Properties predicted by machine learning:

compound	symmetry	theory	remark	result
(2 1 1) Pa15RhNi32 surface	I4	ML-r2SCAN	-	γ_surf 1.82 J m-2
a-SiO2/a-HfO2 interface with Ga–Yb oxide interlayer (cation ratio 50:50)	-	ML-r2SCAN	a learned potential made the glass; this method failed a lab check; the HfO2 is largely crystalline	threshold voltage shift ΔV_th -0.069 V
glassy 44SnO2-26GeO2-17ZnO-13SiO2 (mol%)	-	ML-r2SCAN+rVV10	a learned potential made the glass	mass density (ρ) 5.28 g/cm³
BaReF6	R-3	ML-r2SCAN+U	-	conduction-band effective mass 23.1 m0